Rough figures, taken from calculations and perturbed at random

Crystal, Symmetry, Case, Theory, "E_bind (neutral defects, positive means attraction) [eV]"
beta-Ga2O3, "C2/m, monoclinic", complex of a Li dopant on a Ga site and a S dopant on an O site, approximate DFT-HSE06, 2.04
alpha-Ge, -, complex of substitutional N and substitutional P, approximate DFT-HSE06, 1.5